Machine-learning estimates, not calculations

compound  method  work of separation [J/m²]
P63/mmc La(0001) on Cmcm SrSn(010)  ML-r²SCAN+rVV10  0.98
cubic Ti$_2$C(111) on top of hexagonal LaZn$_5$(0001)  ML-r²SCAN+rVV10  3.96